These calculated values have been blurred a little, so none is exact

Within approximate HSE, the W_Hf-Mg_Hf associate in monoclinic HfO2 is found to have a complex binding energy for EF = Ev + Eg/2 (isolated defects minus complex) of 0.87 eV. Within approximate HSE, Cl on O's site next to S on O's site in β-Ga2O3 (C2/m) (remark: Cl_O–S_O(+5) may not be converged; S_O(+4) may not be converged; the host may rearrange around S_O(+4)) is found to have a complex binding energy for Cl_O[1+] + S_O[4+] → (Cl_O–S_O)[5+] (isolated defects minus complex) of -1.07 eV. The Sn_Si-N_O associate in alpha-quartz SiO2 (P3_221) was studied in approximate HSE, where its complex binding energy for neutral pair from neutral constituents (isolated defects minus complex) equals -0.19 eV.